# Neural-network predictions for materials that may not exist (not calculations)

Q: What does ML-r2SCAN give for Zr2Ta3Cu (space group P63/mmc, No. 194)?
A: The largest on-site spin moment (sphere-integrated) is 0.16 μ_B.

Task: estimate the ML-r2SCAN+U result for ZnNi4O8 (space group R-3m, No. 166).
Answer: largest on-site spin moment (sphere-integrated) 1.69 μ_B

Q: What does ML-r2SCAN+rVV10 give for K3Pu2CrTe6 (space group C2/m, No. 12)?
A: The largest on-site spin moment (sphere-integrated) is 4.67 μ_B.

Task: estimate the ML-r2SCAN result for Zr4Ni3Ru (space group P4/mmm).
Answer: largest on-site spin moment (sphere-integrated) 0.52 μ_B

Q: What does ML-r2SCAN give for SnHf2CoIr2Al2 (space group P-4m2, No. 115)?
A: The largest on-site spin moment (sphere-integrated) is 1.66 μ_B.

Q: What does ML-r2SCAN give for Ti3Be2Al9Cr13C9 (space group P1)?
A: The largest on-site spin moment (sphere-integrated) is 1.53 μ_B.

Q: What does ML-r2SCAN give for Rb2Ir2NpS6 (space group C2/m, No. 12)?
A: The largest on-site spin moment (sphere-integrated) is 2.94 μ_B.

Task: estimate the ML-r2SCAN+U result for K4AgCuSiF12 (space group I41md, No. 109).
Answer: largest on-site spin moment (sphere-integrated) 0.87 μ_B

Task: estimate the ML-r2SCAN+U result for Cr3O4 (space group Fd-3).
Answer: largest on-site spin moment (sphere-integrated) 2.87 μ_B

Q: What does ML-r2SCAN give for Zr4Mo (space group I4/m, No. 87)?
A: The largest on-site spin moment (sphere-integrated) is 0.28 μ_B.

Q: What does ML-r2SCAN+U give for Gd12Al3InOs12O39 (space group P63, No. 173)?
A: The largest on-site spin moment (sphere-integrated) is 6.94 μ_B.

Task: estimate the ML-r2SCAN result for MnPt2Au6 (space group C2/m).
Answer: largest on-site spin moment (sphere-integrated) 4.23 μ_B